Estimated by a model fitted to DFT

| compound | case | method | remark | ε(3-/2-) − Ev [eV] |
|---|---|---|---|---|
| m-hafnium oxide | Ba_Hf–Cr_i center | ML-estimated DFT-HSE06 | shallow levels aren't counted | 5.35 |